Surrogate-model predictions

Crystal & Method & Remark & Work of separation per unit area [J m-2] \\
\hline
YGa$_{2}$(10$\bar{1}$1) (P6/mmm) on top of TiAl(101) (P4/mmm) & ML-estimated r2SCAN+rVV10 & - & 2.6 \\
Bi$_{2}$TeO$_{6}$(010) (Cmce) on top of AgAuF$_{4}$(100) (I4/mcm) & ML-estimated r2SCAN+rVV10 & - & 1.1 \\
AlB$_{2}$(10$\bar{1}$2) (P6/mmm) on top of Na(110) (Im$\bar{3}$m) & ML-estimated r2SCAN+rVV10 & - & 1.4 \\
LaGa$_{2}$(0001) (P6/mmm) on top of Zr$_{5}$Te$_{4}$(100) (I4/m) & ML-estimated r2SCAN+rVV10 & - & 1 \\
P-4m2 InGaAs2(100) [zincblende (110)] on R-3m RbErS2(10-14) & ML-estimated r2SCAN+rVV10 & - & 0.6 \\
TiS$_{2}$(0001) (P$\bar{3}$m1) on top of CaF$_{2}$(111) (Fm$\bar{3}$m) & ML-estimated r2SCAN+rVV10 & - & 0.2 \\
Pa-3 RuTe2(110) on F-43m GaN(110) & ML-estimated r2SCAN+rVV10 & - & 0.9 \\
P63/mmc Zn(0001) on I41md NbAs(103) & ML-estimated r2SCAN+rVV10 & - & 1.2 \\
SnTe(110) (Fm$\bar{3}$m) on top of RbO(011) (Immm) & ML-estimated r2SCAN+rVV10 & - & 0.4 \\
Tb(10$\bar{1}$1) (P6$_{3}$/mmc) on top of Ca$_{4}$P$_{2}$O(001) (I4/mmm) & ML-estimated r2SCAN+rVV10 & this method failed a lab check: work of separation & 1.3 \\
TmIn$_{3}$(100) (Pm$\bar{3}$m) on top of Sr$_{3}$BiN(100) (Pm$\bar{3}$m) & ML-estimated r2SCAN+rVV10 & this method failed a lab check: work of separation & 1.2 \\
P63mc InN(10-10) on R-3m RbTmS2(0001) & ML-estimated r2SCAN+rVV10 & - & 0.4 \\
HfTe$_{2}$(0001) (P$\bar{3}$m1) on top of SnSe$_{2}$(0001) (P$\bar{3}$m1) & ML-estimated r2SCAN+rVV10 & this method failed a lab check: work of separation & 0.3 \\
MnPt(101) (P4/mmm) on top of PbCl$_{2}$(101) (Pnma) & ML-estimated r2SCAN+rVV10 & this method failed a lab check: work of separation & 0.7 \\
Cmc21 SrBi2Ta2O9(100) on F-43m CuCl(110) & ML-estimated r2SCAN+rVV10 & - & 0.5 \\
Pm-3m LuPd(100) on Pm-3m YPt3(111) & ML-estimated r2SCAN+rVV10 & - & 3.8 \\